Estimates, from a fitted model

Columns: ML-estimated band gap [eV]; ML-estimated static dielectric constant
BrErO7Pb6: 2.65, 21.0
BaMgS2 [Pmc21]: 3.81, 11.7
Mg4Sb2S: 1.18, 19.9
Cu3GaSe3: 1.21, 11.9
tetragonal PbO1.9483S0.0197 [P4_2/mnm, #136]: 1.62, 19.1
KAu0.8Al0.2Cl4: 2.08, 5.1
AgIrS4Sn: 1.13, 13.7
Mg2As1.86P0.14O7: 5.66, 8.1
InAg1.75Sb5.75Se4.4S6.6: 1.30, 59
K1.97Rb0.03RuF5: 2.18, 6.7
monoclinic K3Nb2PSe11 [Cc, #9]: 1.58, 11.0
Cu2CdGeS2.58Se1.42: 1.77, 10.8
Cu5Nb3Se10Sr2: 1.66, 10.9
BaAl2Se4: 4.19, 8.7
La0.588Ce0.392FeO3: 1.77, 30.7
rhombohedral FeSiP3S6.6O4.4 [R-3c, #167]: 2.81, 6.4
Be2S4Ti: 1.12, 24.7
Al2As4MgSn: 1.71, 11.4
Cu2F2O6S2Te: 2.90, 8.0
La4Zn3Si2Se7S6: 2.63, 13.8
Fe4S3O4: 1.33, 12.3
Rb2HfCuTe4: 1.37, 9.7
Ca0.02Sr0.98O: 5.72, 14.6
BiCl6KRb2: 3.28, 9.2
EuI2La3O5: 2.50, 15.3
CoN6Sr4Ti2: 1.24, 17.4
B11Li6Rb5S22: 3.57, 6.7
AlSeSi: 1.98, 9.3
Cd0.9Hg0.1F2: 6.14, 8.5
BaSn2Te5: 0.66, 22.2
Cd2As0.06P2.94I: 1.79, 14.9